- LiGdC4N4 (space group P-43m), Gd and Li on each other's sites, charge: 0: ML-r2SCAN energy required to interchange two atoms on nearby lattice sites 3.4 eV
- Ag alloyed with O (T = 650 K): ML-r2SCAN ΔG_seg at grain boundaries -0.3 eV
- trigonal LiLaZn2H8 (space group P-3): ML-r2SCAN electron band mass 1.4 m₀
- monoclinic La2Al4O9 (space group C2): ML-r2SCAN ε_inf 3.3
- tungsten(110) [Im-3m]/beryllium oxide (11-20) [P63mc] stack: ML-r²SCAN+rVV10 (remark: this method failed a lab check) ideal work of separation 1.2 J/m²
- interface of InxAl1−xSb (x = 0.375) with InxGa1−xSb (x = 0.125) (substrate: GaSb(001)): ML-HSE06 + SOC (remark: this method failed a lab check) CBO (In0.125Ga0.875Sb − In0.375Al0.625Sb) -0.5 eV
- Mo3Fe (space group Pm-3n), (211) surface: ML-r2SCAN WF 4.2 eV
- interface of β-(AlxGa1−x)2O3 (x = 0.25) with β-Al0.25In0.25Ga1.5O3 (substrate: β-AlGaO3(−201)): an ML model of a dielectric-dependent hybrid + SOC (remark: this method failed a lab check) VBO (β-Al0.5Ga1.5O3 − β-Al0.25In0.25Ga1.5O3) -0.2 eV
- amorphous silicon lanthanum phosphorus oxide (La/(Si+La+P) = 0.31, P/(Si+La+P) = 0.05): ML-r2SCAN (remark: a learned potential made the glass) low-frequency dielectric constant 9
- hexagonal Ti3AgAl3Ge2 (space group P-62m): ML-r2SCAN estimated energy gap 0.0 eV
- triclinic Li3CeHo3AgS8(1 0 -3) surface (space group P-1): ML-r²SCAN+rVV10 surface formation energy 0.7 J/m²
- Ca3W2S9 (space group R-3c): ML-HSE06 estimated energy gap 2.1 eV